Formula & Symmetry & Method & Electron-phonon resistivity at 300 K [micro-ohm cm] \\
\hline
Ba4Fe12GeBi3O6 & P3m1 & ML-r2SCAN & 118 \\
MoFe2Be & Fm-3m & ML-r2SCAN & 26 \\